## tetragonal Al2AuIr2MnZr2 [P-4m2]
ML-r²SCAN results
lowest plasmon: 16.5 eV

## rhombohedral CaGa4Pd2Re [R-3m]
ML-r²SCAN results
reflectance (550 nm): 52.0 %

## tetragonal AsCo2Pt4 [P4/nbm]
ML-r²SCAN+U results
spin polarisation of current: 38 %

## BaMg2As2 [P-3m1], Gd on Mg's site, in the growth that favours it most
ML-r²SCAN+rVV10 with HSE06 band edges results
remark: further charges may be stable
formation energy with Fermi level at valence band top (charge +1): -0.47 eV

## monoclinic C12H8Br2FeN8 [C2/c]
ML-r²SCAN+rVV10 results
longitudinal sound speed: 3.66 km/s

## trigonal Na2NiP2S6 [P312]
ML-r²SCAN shifted to the HSE06 gap results
refractive index at 589 nm (across c): 2.36

## monoclinic IrTiZn2 [P21/m]
ML-r²SCAN results
states at Fermi level: 0.399 per eV per atom

## tetragonal AuIrY2 [P4/mmm]
ML-r²SCAN results
elastic constant (C12): 88 GPa

## Zn0.9375Cd0.0625S0.375Se0.625/GaAs interface, strained to Ge (110)
ML-HSE06 + spin-orbit coupling results
predicted first layer's gap: 2.36 eV

## triclinic CsO3SiTl [P-1]
ML-r²SCAN results
r2SCAN gap without the coupling: 3.53 eV

## orthorhombic CuPdTi4 [Cmmm]
ML-r²SCAN results
elastic constant (C66): 71.7 GPa

## a-HfO2–SiO2–CaO (59 mol% HfO2, 35 mol% SiO2, 6 mol% CaO)
ML-r²SCAN+rVV10 results
remark: a learned potential made the glass
mean bond length: 2.000 Å

## rhombohedral SnTb6Tl2 [R-3m]
ML-r²SCAN results
transverse sound speed: 1.78 km/s

## monoclinic Ce2O8PaY [P21]
ML-r²SCAN results
net magnetic moment: 0.000 μB/atom

## orthorhombic Ba2BiInS5 [Pnma]
ML-r²SCAN+rVV10 shifted to the HSE06 gap results
onset of direct absorption at 1 per μm: 2.99 eV

## Mn5PdAs2 [Amm2]
ML-r²SCAN+rVV10 results
size of the spin polarisation at Fermi level: 1.4 %

## rhombohedral Dy6Mg3S4Te8 [R3]
ML-r²SCAN+rVV10 results
density: 6.00 g/cm³

## triclinic Ir2La3MnRu2Zn4 [P1]
ML-r²SCAN results
interband ε2 (3 eV): 16.2

## rhombohedral BBe2BrO3 [R-3c]
ML-r²SCAN shifted to the HSE06 gap results
efficiency of an ideal solar cell 0.5 μm thick by direct absorption: 0.0 %

## orthorhombic Ag2La3Rh [Cmmm]
ML-r²SCAN results
remark: probably metallic, and in good metals electrons carry most of the heat
minimum lattice thermal conductivity: 0.368 W/(m K)

## orthorhombic Ba2MnTe3 [Pnma], temperature: 300 K
ML-r²SCAN results
tunnelling percent of conductivity: 8.7

## Ba2YGaO5 [Pc]
ML-r²SCAN+rVV10 results
vibrational free energy (100 K): 47.7 meV/atom

## rhombohedral AuIr2Y4 [R-3m]
ML-r²SCAN results
reflectance (450 nm): 36.5 %

## trigonal Cl6CsPa [P3m1]
ML-HSE06 results
predicted least direct gap: 4.15 eV